Output of a DFT surrogate for real and hypothetical materials (not calculations)

| Crystal | Symmetry | System | Theory | Formation energy [eV] |
|---|---|---|---|---|
| LiBH4·H2O | P2_1/c | neutral missing O atom, O-rich growth conditions | ML-r2SCAN+rVV10 | 4.45 |
| BaSr3Hf4O12 | P1 | neutral missing Sr atom, Sr-rich growth conditions | ML-r2SCAN | 9.41 |